Compound  Space group  Case  Method  Result
Ge₇NiO₄₈V₁₆  Aea2  -  ML-r²SCAN+U  log moment slope with log volume 0.4
lithium selenide  Fm3̄m  -  ML-DFT-HSE06  electronic polarisability 6.4 Å³ per formula unit
BaNiF5  P212121  -  ML-r²SCAN+U  volume 14 Å³ per atom
B₂Rh₅Sr₂  R3̄m  -  ML-DFT-r2SCAN  sunlight absorbed by an opaque piece 40 %
GaBi9SbIr4  P1  -  ML-DFT-r2SCAN  volume 26 Å³ per atom
LaAg3Cu  I4mm  -  ML-DFT-r2SCAN  interband ε2 (1.25 eV) 27
Bi₂Se₂Te  Pnma  -  ML-r²SCAN+rVV10  density 7.6 g/cm³
Pd3In7  Im-3m  -  ML-DFT-r2SCAN  mean phonon frequency 108 cm-1
Ag₂Sn₂Sr₃  C2/m  -  ML-DFT-r2SCAN  Poisson ratio 0.28
Li₂NaO₂  I4₁/amd  -  ML-DFT-r2SCAN  predicted gap slope with log volume -2.2 eV
Mn₃Na₁₈S₄Se₈  R3̄m  (0001) surface  ML-r²SCAN+rVV10  tensile surface stress averaged over directions 0.2 N/m
AgCu₂O₄Sb  P1̄  -  ML-r²SCAN+rVV10  density 6.5 g/cm³
CuMoO₆Sn  P4₂nm  -  ML-DFT-r2SCAN  formation energy with spin-orbit coupling -1.6 eV/atom
Pt5In  Cmmm  -  ML-DFT-r2SCAN  transverse sound speed 1.8 km/s
Mg2Sc2BiIrO9  I4/mmm  -  ML-DFT-r2SCAN  spin polarisation at Fermi level -83 %
Hf₄O₁₁Sr₄  P1  -  ML-DFT-r2SCAN  hole Frohlich coupling 2.7